Please note that all values here are machine-learned estimates of the indicated method's results, not actual calculations or measurements. Some random noise has been added.

Next is a pair of adjacent defects in SiGe comprising B at a site normally held by Si and one O atom in an interstitial position, where ML-predicted HSE06 puts the pair binding strength (energy by which the neutral pair lies below its separate neutral constituents) at 0.5 eV.
At the ML-predicted r2SCAN+rVV10 level, the impurity-modified work of separation for Pd(001) on Si3N4(0001) (β-silicon nitride structure) with C at an areal density of 12.0 nm^-2 between them (remark: this method failed its lab check) is 2.2 J/m².
The predicted dopant segregation energy (positive if the dopant prefers the semiconductor interior to every interface site) for an extra F atom between lattice sites located at the Si(110)/V3Si boundary (remark: an idealized interface), using ML-predicted r2SCAN, is -1.01 eV.
Within ML-predicted r2SCAN+rVV10, the relaxed adhesion energy (work per area to split the interface, minimized over which surface keeps the impurity) for the Ag(001)/molybdenum disilicide-type WSi2(001) junction incorporating N at a coverage of 1/3 ML (remark: this method has passed no lab check, and failed one on pairs that react) comes to 2.0 J/m2.
With the ML-predicted HSE06 functional, the pair binding energy (energy of the isolated neutral defects minus that of the neutral pair) for the 1NN complex of an extra Li atom between lattice sites with a single Fe interstitial in Si (Fd-3m) works out to 0.8 eV.
With the ML-predicted r2SCAN functional, the energy of segregation (dopant at the optimal interface site minus dopant in the semiconductor) for an extra Ag atom between lattice sites at the junction of Gd3Si5 and Si(110) (remark: an idealized interface) works out to -2.1 eV.
For reference, the ML-predicted r2SCAN segregation energy (energy change on moving the dopant from inside the semiconductor to its most stable interface site) for an interface between NiGe and Ge(001) containing Si on the Ge sublattice (remark: an idealized interface) is -0.5 eV.
Question: For one Sb atom in place of a host Se atom and Zn at an interstitial site in adjacent positions in the bulk 2H-WSe2 lattice, what is the defect binding energy (pair and separate parts all uncharged, positive means bound) in ML-predicted HSE06? Answer: 1.25 eV.
The ML-predicted HSE06 functional places the trap binding energy (last interstitial only, all species neutral, positive if trapped) for a vacancy whose nearest neighbours include four In in germanium after capturing Ni at an interstitial site at 1.2 eV.
Checked the ML-predicted HSE06 binding energy (energy released when two neutral defects form a neutral pair) for Ge (Fd-3m) containing Ca substituting for Ge and Al on a host lattice site as nearest neighbours and got 1.2 eV.
